ML-r2SCAN+rVV10 and r2SCAN gives HgCd₂Sc₂S₆ (space group Cc) a highest infrared-active longitudinal optical mode frequency of 395 cm⁻¹.
ML-r2SCAN and r2SCAN+rVV10 predicts that GeSbTe (space group Pnna) has a highest infrared-active longitudinal optical mode frequency of 252 cm⁻¹.
ML-r²SCAN predicts that RaC₄O₄ (space group I4/mcm) has a highest infrared-active longitudinal optical mode frequency of 1725 cm⁻¹.
ML-r2SCAN and HSE06 predicts that Sr2InSbO6 (space group Fm-3m) has a highest infrared-active longitudinal optical mode frequency of 785 cm⁻¹.
ML-r2SCAN+U and HSE06 predicts that SrCr2O4 (space group Fd-3m) has a highest infrared-active longitudinal optical mode frequency of 668 cm⁻¹.
ML-r2SCAN and r2SCAN+rVV10 gives Mg2NBr (space group R-3m) a highest infrared-active longitudinal optical mode frequency of 645 cm⁻¹.
ML-r2SCAN+U and HSE06 gives CoHfB₂O₆ (space group R3̄) a highest infrared-active longitudinal optical mode frequency of 1424 cm⁻¹.
ML-r2SCAN+rVV10 and r2SCAN predicts that Ag₂TeI₆ (space group P2₁) has a highest infrared-active longitudinal optical mode frequency of 170 cm⁻¹.
ML-r²SCAN gives PdRb₂S₂ (space group Cmc2₁) a highest infrared-active longitudinal optical mode frequency of 333 cm⁻¹.
ML-r2SCAN and HSE06 gives PdMgCl₅ (space group C2/c) a highest infrared-active longitudinal optical mode frequency of 411 cm⁻¹.
ML-r2SCAN+U and PBEsol+U gives UPd₃Cs₂S₆ (space group Fmmm) a highest infrared-active longitudinal optical mode frequency of 344 cm⁻¹.
ML-r²SCAN gives ZnK₂Si₃O₈ (space group P2₁) a highest infrared-active longitudinal optical mode frequency of 1155 cm⁻¹.